A fitted model's guesses for real and hypothetical materials (not simulated directly)

Q: What does ML-r2SCAN+U give for MgZrO3 (magnesium zirconium trioxide) in R3c, rhombohedral (at 300 K)?
A: The lattice thermal conductivity κl in the absence of isotopic disorder is 11.0 W/(m K).

Task: estimate the ML-r2SCAN meta-GGA result for GeS2 (germanium disulphide) in Fd-3m, cubic (at 300 K).
Answer: lattice thermal conductivity κl in the absence of isotopic disorder 5.0 W/(m K)

Q: What does ML-r2SCAN meta-GGA give for SrGd2PtO5 in P4/mbm, tetragonal (at 300 K)?
A: The lattice thermal conductivity κl in the absence of isotopic disorder is 2.50 W/(m K).

Q: What does ML-r2SCAN+U give for ErCrO4 in I41/a, tetragonal (at 300 K)?
A: The lattice thermal conductivity κl in the absence of isotopic disorder is 6.0 W/(m K).